Within ML-r2SCAN shifted to the HSE06 gap, Ba2HoB6O12 (space group P1) is found to have an index of refraction at 589 nm of 1.79.

Within ML-r2SCAN+rVV10 shifted to the HSE06 gap, Rb3TaTe4 (space group I-43m) is found to have an index of refraction at 589 nm of 2.77.

YTa3O9 (space group P2_1/m) was studied in ML-r2SCAN shifted to the HSE06 gap, where its index of refraction at 589 nm equals 2.17.

C18H16O4 (space group P-1) was studied in ML-r2SCAN+rVV10 shifted to the HSE06 gap, where its index of refraction at 589 nm equals 1.89.

Within ML-r2SCAN+U shifted to the HSE06 gap, Sr5Mn5O14 (space group Ama2) is found to have an index of refraction at 589 nm of 2.59.

Cu2SiTe3 (space group Cmc2_1) was studied in ML-r2SCAN shifted to the HSE06 gap, where its index of refraction at 589 nm equals 3.77.

Cs5AgS3 (space group C2/c) was studied in ML-r2SCAN shifted to the HSE06 gap, where its index of refraction at 589 nm equals 2.08.

Na2Bi3Xe2F19 (space group P-1) was studied in ML-r2SCAN+rVV10 shifted to the HSE06 gap, where its index of refraction at 589 nm equals 1.67.

Within ML-r2SCAN shifted to the HSE06 gap, Sr11(PbN2)2N6 (space group P4_2/mnm) is found to have an index of refraction at 589 nm of 2.83.

Sr3CrSn2F9 (space group C2/m) was studied in ML-r2SCAN+U shifted to the HSE06 gap, where its index of refraction at 589 nm equals 1.85.

NaSbF6 (space group C2/m) was studied in ML-r2SCAN shifted to the HSE06 gap, where its index of refraction at 589 nm equals 1.38.

C7Br5FO2 (space group Pna2_1) was studied in ML-r2SCAN+rVV10 shifted to the HSE06 gap, where its index of refraction at 589 nm equals 1.90.

InF3 (space group Pnma) was studied in ML-r2SCAN shifted to the HSE06 gap, where its index of refraction at 589 nm equals 1.49.

Within ML-r2SCAN shifted to the HSE06 gap, Y2ScCrTe6 (space group P2_1/c) is found to have an index of refraction at 589 nm of 3.67.

Within ML-r2SCAN shifted to the HSE06 gap, HgCr(SCN)4 (space group I-4) is found to have an index of refraction at 589 nm of 2.19.

Within ML-r2SCAN+rVV10 shifted to the HSE06 gap, C14H20TeN8O8 (space group P-1) is found to have an index of refraction at 589 nm of 1.87.

Within ML-r2SCAN+rVV10 shifted to the HSE06 gap, Li5AlSi2O8 (space group Pc) is found to have an index of refraction at 589 nm of 1.59.

Within ML-r2SCAN+U shifted to the HSE06 gap, LaCr(PO4)2 (space group P-3m1) is found to have an index of refraction at 589 nm of 1.79.

Within ML-r2SCAN shifted to the HSE06 gap, SrTa2F12 (space group P1) is found to have an index of refraction at 589 nm of 1.51.

LaScTa6S6O6 (space group P3) was studied in ML-r2SCAN shifted to the HSE06 gap, where its index of refraction at 589 nm equals 3.58.

Within ML-r2SCAN+rVV10 shifted to the HSE06 gap, Rb2CuVSe4 (space group Fddd) is found to have an index of refraction at 589 nm of 2.89.

SnH2Se (space group Pnna) was studied in ML-r2SCAN+rVV10 shifted to the HSE06 gap, where its index of refraction at 589 nm equals 2.62.

TlSr2YBr8 (space group P2/m) was studied in ML-r2SCAN+rVV10 shifted to the HSE06 gap, where its index of refraction at 589 nm equals 1.88.

Within ML-r2SCAN shifted to the HSE06 gap with spin–orbit coupling, Rb3AsSb2O6 (space group P-3m1) is found to have an index of refraction at 589 nm of 2.04.